Estimated by a model fitted to DFT

- polar orthorhombic hafnia in No. 29, defect pair of a vacancy on the oxygen sublattice and a boron-on-hafnium substitution: ML-predicted HSE06 (remark: shallow levels aren't counted) (-3/-4) thermodynamic transition level above the valence band edge 5.66 eV
- alpha-aluminum oxide in No. 167, defect pair of an arsenic-on-aluminum substitution and aluminum on the oxygen site: ML-HSE06 (remark: shallow levels aren't counted) (+3/+2) thermodynamic transition level above the valence band edge 3.08 eV